This document contains no calculations or measurements, only machine-learned estimates of what each named method would give. Some random noise has been added.

ML-estimated r2SCAN+rVV10 puts the work of separation for an interface holding 0.86 ML of F between Ga(010) and W2C(111) (ζ-Fe2N structure) (remark: this method has passed no lab check, and failed one on pairs that react) at 1.2 J/m2.
Using ML-estimated r2SCAN+rVV10, we find that the relaxed separation energy per unit area for an interface holding O at 4.8 atoms per nm² between La(111) and CaF2(110) (fluorite structure) (remark: this method failed a lab check: a work of adhesion's change between two substrates) is 0.8 J/m2.
Question: For the Ni(111)/rutile-type IrO2(110) interface after the addition of H at an areal density of 13.8 nm^-2 (remark: this method has passed no lab check, and failed one on pairs that react), what is the relaxed work of separation (impurity left on the energetically preferred surface) in ML-estimated r2SCAN+rVV10? Answer: 1.2 J/m2.
[ML-estimated r2SCAN] The film-substrate work of separation (including relaxation, with the impurity remaining on the surface where it is more stable) for a film of W(110) on X1 oxyorthosilicate-type La2SiO5(-101) with 3.5 atoms/nm² of O at the interface (remark: not checked against measurements) is 1.0 J/m2.
At the ML-estimated r2SCAN level, the work of separation after relaxation for the W(110)-on-rock salt-type MgO(001) interface carrying an amount of N equivalent to 0.83 ML (remark: not checked against measurements) is 0.46 J/m2.
Question: For Tl(0001) deposited over H at 1.44 monolayer coverage on molybdenum disilicide-type MoSi2(001) (remark: not checked against measurements), what is the work of separation (relaxed separated slabs minus the joined interface, per unit area, with the impurity on its preferred side) in ML-estimated r2SCAN? Answer: 0.16 J/m².
Density functional theory with ML-estimated r2SCAN puts the relaxed work of separation (impurity left on the energetically preferred surface) for HfSi2(111) (C49 structure) coated with Nb(110), with 0.80 ML of H at the boundary (remark: not checked against measurements) at 2.5 J/m².
In the ML-estimated r2SCAN description of Tl(0001) in contact with rock salt-type TaC(001) across an interface containing F impurities at 1.3e15 cm⁻² (remark: not checked against measurements), the film-substrate work of separation (including relaxation, with the impurity remaining on the surface where it is more stable) is about 1.11 J/m².
Within the ML-estimated r2SCAN approximation, the relaxed work of separation (impurity left on the energetically preferred surface) for the Ce(001)-on-C40-type TaSi2(10-11) interface carrying F at an areal density of 3.6 nm^-2 (remark: not checked against measurements) takes the value about 2.5 J/m².
In the ML-estimated r2SCAN+rVV10 description of wurtzite-type GaN(10-10) covered first with a sheet density of 1.2e15 O atoms per cm² and then with Nb(110) (remark: this method failed its lab check), the relaxed adhesion energy (work per area to split the interface, minimized over which surface keeps the impurity) is 1.6 J/m2.
In the ML-estimated r2SCAN description of W(110) deposited over P at a dose of 5.7e14 cm^-2 on β-YF3-type YF3(001) (remark: not checked against measurements), the impurity-modified work of separation is about 0.11 J/m2.
ML-estimated r2SCAN puts the interfacial work of separation for the Au(111)/SnO2(101) (rutile structure) boundary decorated with B at 0.87 monolayer coverage (remark: not checked against measurements) at about 0.87 J/m2.
As for the La(111)/Ti-ended TiB2(0001) (aluminium diboride structure) junction incorporating 1.62 ML of N (remark: this method has passed no lab check, and failed one on pairs that react), the relaxed work of adhesion with ML-estimated r2SCAN+rVV10 comes out at about 4.6 J/m2.
In the ML-estimated r2SCAN description of the Au(111)/FeSi-type CoSi(110) junction incorporating 9.8e14 Ti atoms per square centimetre (remark: not checked against measurements), the relaxed work of separation (cost per unit area of detaching the film, with the impurity on the more favourable face) is 2.9 J/m2.
Modelling SiO2(101) (α-cristobalite structure) covered first with N impurities at 1.3e15 cm⁻² and then with Ag(111) (remark: not checked against measurements) with ML-estimated r2SCAN, one finds that the relaxed work of separation (impurity left on the energetically preferred surface) is 0.0 J/m2.
The ML-estimated r2SCAN+rVV10 separation energy per unit area (after relaxation, impurity kept on the side that minimizes the energy) for the NiAl(110)/LaScO3(100) (orthorhombic perovskite structure) stack with Zr at a coverage of 1/4 ML between the layers (remark: this method failed a lab check: a work of adhesion's change between two substrates) is 1.3 J/m².
